Estimated by a model fitted to DFT

{"formula": "monoclinic ZrTe3 (10-1) on a cubic CoAl (110) substrate", "xc": "estimated r2SCAN+rVV10", "work of separation [J/m²]": 1.71}